Surrogate-model predictions

4H-SiC (P63mc), substitutional Na on the Si sublattice next to an extra, interstitial N atom; estimated HSE06 (remark: shallow levels aren't counted); transition level above valence band (+2/+1): 0.06 eV